Estimates for ideal, clean interfaces

Calculations on the cubic scandium antimonide (100)/orthorhombic Ti3B4(001) interface with estimated r2SCAN+rVV10 yield a work of separation W_sep of 1.8 J m⁻².